Surrogate-model predictions

Sc2C (01-11) deposited on CuAl (10-1); surrogate r2SCAN+rVV10; work of separation per unit area: 2.68 J m-2
MoSi2 (110) deposited on Al (100); surrogate r2SCAN+rVV10; work of separation per unit area: 2.74 J m-2
Tl (10-11) deposited on Ni5Ge3 (110); surrogate r2SCAN+rVV10; work of separation per unit area: 1.68 J m-2
ZrGe2 (010) deposited on PtSe2 (0001); surrogate r2SCAN+rVV10; work of separation per unit area: 1.36 J m-2
V3Sn (110) deposited on Ti2O (10-10); surrogate r2SCAN+rVV10; work of separation per unit area: 5.06 J m-2
I4/mmm Na2HgO2(001) on P21/m TiS3(10-1); surrogate r2SCAN+rVV10; work of separation per unit area: 0.34 J m-2
LiC (112) deposited on Rb2O (110); surrogate r2SCAN+rVV10; work of separation per unit area: 0.74 J m-2
GaAs (100) deposited on Sr2Si (001); surrogate r2SCAN+rVV10; work of separation per unit area: 1.46 J m-2
MgCu2 (111) deposited on InP (110); surrogate r2SCAN+rVV10 (remark: this method failed a lab check: work of separation); work of separation per unit area: 1.76 J m-2
CoPt (100) deposited on RbTbS2 (10-14); surrogate r2SCAN+rVV10 (remark: this method failed a lab check: work of separation); work of separation per unit area: 1.66 J m-2
Sr3V2O8 (01-12) deposited on CaTiO3 (100); surrogate r2SCAN+rVV10; work of separation per unit area: 1.23 J m-2
Ta5N6 (0001) deposited on CaF2 (111); surrogate r2SCAN+rVV10 (remark: this method failed a lab check: work of separation); work of separation per unit area: 1.23 J m-2
K2PdCl6 (110) deposited on InSb (110); surrogate r2SCAN+rVV10; work of separation per unit area: 0.69 J m-2
Fm-3m Au(111) on R3m BaTiO3(11-20); surrogate r2SCAN+rVV10 (remark: this method failed a lab check: work of separation); work of separation per unit area: 0.73 J m-2
Nb3Au (110) deposited on Cu2GeS3 (010); surrogate r2SCAN+rVV10 (remark: this method failed a lab check: work of separation); work of separation per unit area: 3.49 J m-2
P-1 HfZrO4(101) [baddeleyite (-101)] on C2/m MgV2O6(001); surrogate r2SCAN+rVV10; work of separation per unit area: 1.61 J m-2